formula; space group; method; result
RbSbH2Cl8; R3; ML-r²SCAN + spin-orbit coupling; hole-band spin splitting 5.74 meV
Al2SiO2N2; P4122; ML-r²SCAN; estimated E_g^dir 4.83 eV